Estimates, from a fitted model

Table. ML-estimated band gap energy [electron-volts].
zirconium tin oxide (Zr0.3Sn0.7O2) is 4.3
strontium zirconium nitride (Sr4ZrN4) is 1.7
Na2La2As2S9 is 2.6
Cd12Ge17(Nd4O29)2 is 3.9
CaGeN2 is 3.7
C3N is 2.8
Ba3Bi2Br2O5 is 3.2
Ge1.8Zr0.2H3O is 3.2
Li2CaAs4O12 is 5.1
monoclinic tantalum platinum sulfide (Ta2PtS6) (C2/m, monoclinic) is 0.74
C(SO3)2 is 5.9
La2O3Fe2Se0.16S1.84 is 1.6
ordered Mg0.5Zn0.25Cd0.25O is 3.7
GdMoBrO4 is 2.9
RbSmGeO4 is 5.2
V4Zn2GeSe10 is 0.61
CuBSe2 is 3.0
magnesium manganese sulfide (Mg0.3Mn0.7S) is 2.9
SrYTl0.75Ag0.25Te3 is 1.5
intermetallic FeGa1.47Al1.53 is 0.26
RbBe3.9Mn0.1Ga5Se12 is 2.7
indium gallium nitride (In0.7Ga0.3N) is 1.4
Nd4(SiS4)3 is 3.0
InAgAs2S6 is 1.9